Estimates for ideal, clean interfaces

| crystal | functional | remark | work of separation per unit area [J m⁻²] |
|---|---|---|---|
| SrHg(110) deposited on Rb₂Se(111) | surrogate r²SCAN+rVV10 | this method failed a lab check: work of separation | 0.31 |